Task: estimate the ML-r²SCAN result for Ti2AlGe2 in P42/mmc.
Answer: plasma frequency 3.04 eV

Q: What does ML-r²SCAN give for Rh3As2Se4 in Pbca?
A: The plasma frequency is 1.99 eV.

Task: estimate the ML-r²SCAN result for CaNi6Cu6 in Immm.
Answer: plasma frequency 4.04 eV

Task: estimate the ML-r²SCAN result for La11Al8Zn2Ag6 in P42/mmc.
Answer: plasma frequency 1.96 eV